Machine-learning estimates, not calculations

According to surrogate HSE06 hybrid DFT, an Y–O defect pair (Y<sub>Hf</sub>–O<sub>i</sub>) in ferroelectric orthorhombic HfO<sub>2</sub> (remark: shallow levels aren't counted) has a (2+/1+) defect level above the top of the valence band of 0.52 eV.
According to surrogate HSE06 hybrid DFT, K on Zr's site next to a vacancy of Zr in monoclinic ZrO2 (P21/c) (remark: shallow levels aren't counted) has a (1-/3-) defect level above the top of the valence band of 1.99 eV.